Estimated by a model fitted to DFT

B-terminated AlB2(0001)/Ag(001) interface by ML-r2SCAN+rVV10 (remark: this method has passed no lab check, and failed one on pairs that react) => work of separation 2.05 J/m²
ThP(100) [Fm-3m] deposited on Ho(10-11) [P63/mmc] by ML-r2SCAN+rVV10 => work of separation 1.88 J/m²
BaTe3(100) [P-421m] deposited on Si(110) [Fd-3m] by ML-r2SCAN+rVV10 => work of separation 1.12 J/m²
C2/m Gd3BiO3(100) on P4/nmm NdOCl(001) by ML-r2SCAN+rVV10 => work of separation 0.73 J/m²
Ir(111) [Fm-3m] deposited on Ag2GeO3(001) [P212121] by ML-r2SCAN+rVV10 (remark: this method failed a lab check: work of separation) => work of separation 2.34 J/m²
PtGeSe(010) [Pca21] deposited on MgSe(100) [Fm-3m] by ML-r2SCAN+rVV10 => work of separation 0.35 J/m²
La2SiO5(100)/Ta(110) interface by ML-r2SCAN+rVV10 (remark: this method failed a lab check: a work of adhesion's change between two substrates) => work of separation 1.53 J/m²
HgIn(10-14) [R-3m] deposited on TaNi2(001) [I4/mmm] by ML-r2SCAN+rVV10 => work of separation 2.93 J/m²
RbO(011) [Immm] deposited on AlPO4(10-10) [P3121] by ML-r2SCAN+rVV10 => work of separation 0.63 J/m²
Cmcm La3TaO7(110) on R-3m YOF(0001) by ML-r2SCAN+rVV10 => work of separation 0.78 J/m²
Fe2B(211) [I4/mcm] deposited on MnPd(001) [P4/mmm] by ML-r2SCAN+rVV10 => work of separation 4.15 J/m²
NbTe2(10-1) [C2/m] deposited on GaF3(10-14) [R-3c] by ML-r2SCAN+rVV10 (remark: this method failed a lab check: work of separation) => work of separation 0.46 J/m²
Ba3SiO5(110) [I4/mcm] deposited on YTaO4(001) [P2/c] by ML-r2SCAN+rVV10 => work of separation 1.86 J/m²
CaF2(111)/Re(0001) interface by ML-r2SCAN+rVV10 (remark: this method failed a lab check: a work of adhesion's change between two substrates) => work of separation 0.55 J/m²
RbNdSe2(10-14) [R-3m] deposited on RuSb2(110) [Pnnm] by ML-r2SCAN+rVV10 => work of separation 0.47 J/m²
Pm-3m PdCu3(110) on R-3m B13C2(01-12) by ML-r2SCAN+rVV10 => work of separation 3.69 J/m²